Learned estimates of DFT results for known or invented materials (not first-principles results)

ML-r²SCAN predicts that Mg4InGa2 (space group R-3m) has a plasma energy of 6.04 eV.
ML-r²SCAN gives BaMg₃Pb₂ (space group C2/m) a plasma energy of 2.28 eV.
ML-r²SCAN predicts that Zr4Pd3Cu (space group Pm) has a plasma energy of 2.62 eV.
ML-r²SCAN gives K₃Mg₂Ag₆P₂Pd₃ (space group R3̄m) a plasma energy of 3.46 eV.
ML-r²SCAN predicts that Sc2Pd2In3Ge (space group Cm) has a plasma energy of 3.29 eV.
ML-r²SCAN gives Y2Pd5Ge2 (space group P4/mmm) a plasma energy of 3.58 eV.
ML-r²SCAN gives Th₉MnCr₂RuN₇ (space group P4/mmm) a plasma energy of 2.84 eV.
ML-r²SCAN gives Au₄GePt (space group P2₁/m) a plasma energy of 5.25 eV.
ML-r²SCAN predicts that Y2Zr7P10 (space group C2/m) has a plasma energy of 3.89 eV.
ML-r²SCAN predicts that CuAsPdPb₂ (space group P4₂/mcm) has a plasma energy of 4.78 eV.
ML-r²SCAN gives MgMo2Rh3 (space group P4/mmm) a plasma energy of 6.18 eV.
ML-r²SCAN, from the Fermi surface predicts that Pd₅Cu₂In (space group P4/mmm) has a mean plasma frequency of 5.13 eV.